Surrogate-model predictions for real and hypothetical materials:

AlB$_3$C$_3$ (No. 12) by ML-HSE06 → estimated band gap 1.7 eV
K$_3$Sc$_3$Ga$_2$P$_2$S$_6$ (No. 121) by ML-HSE06 → estimated band gap 1.6 eV
LaHfCdO$_4$ (No. 55) by ML-HSE06 → estimated band gap 1.5 eV
NH$_3$BH$_3$ (No. 36) by ML-HSE06 → estimated band gap 7.4 eV